Crystal  Method  Remark  Interfacial work of separation [J/m²]
bilayer of TiNbSe4  ML-r2SCAN+rVV10  this method failed a lab check  0.356
bilayer of GeBiS  ML-r2SCAN+rVV10  this method failed a lab check  0.316
bilayer of CaGeS3  ML-r2SCAN+rVV10  this method failed a lab check  0.255
bilayer of NbTeS  ML-r2SCAN+rVV10  this method failed a lab check  0.378
bilayer of Ta4Co2PdSe12  ML-r2SCAN+rVV10  this method failed a lab check  0.340
bilayer Pb3P2Te6  ML-r2SCAN+rVV10  this method failed a lab check  0.318
bilayer of HfZrSe4  ML-r2SCAN+rVV10  this method failed a lab check  0.285
bilayer InS2Cl2  ML-r2SCAN+rVV10  this method failed a lab check  0.207